Compound & Symmetry & Case & Theory & Energy of formation [eV] \\
\hline
Na₄Ho₃BiTe₈ & R-3m & neutral V_Bi defect, in the bismuth-rich limit & ML-r²SCAN+rVV10 & 3.37 \\
NdPO4 & I41/a & neutral P vacancy, P-rich & ML-DFT-r2SCAN & 13.14 \\
SrPdSbO₆ & P312 & neutral V_Sb defect, in the antimony-rich limit & ML-DFT-r2SCAN & 7.63 \\
Hf₂TiInC & P4/mmm & neutral V_In defect, in the indium-rich limit & ML-DFT-r2SCAN & 3.32 \\
Ca₂TiN & C2/m & neutral V_N defect, in the nitrogen-rich limit & ML-DFT-r2SCAN & 4.06 \\
Sc₂Sb₂O₃ & R-3m & neutral V_O defect, in the oxygen-rich limit & ML-r²SCAN+rVV10 & 5.66 \\
CaWO₄ & C2/c & neutral V_W defect, in the tungsten-rich limit & ML-DFT-r2SCAN & 13.24 \\
Zr₄MnNb₂Al₂ & P-62m & neutral V_Al defect, in the aluminum-rich limit & ML-DFT-r2SCAN & 2.91 \\
Cu2HgBeTeSe3 & Pc & neutral Cu vacancy, Cu-rich & ML-DFT-r2SCAN & 0.96 \\
Mg₂CrB₆ & Pbam & neutral V_Mg defect, in the magnesium-rich limit & ML-DFT-r2SCAN & 2.49 \\
Sr₄V₂O₉ & P2₁/c & neutral v_Sr defect, in the strontium-rich limit & ML-DFT-r2SCAN & 8.95 \\
Na₆Ge₃B₂Rh₆Se₂₁ & C2/m & neutral V_Se defect, in the selenium-rich limit & ML-r²SCAN+rVV10 & 1.66 \\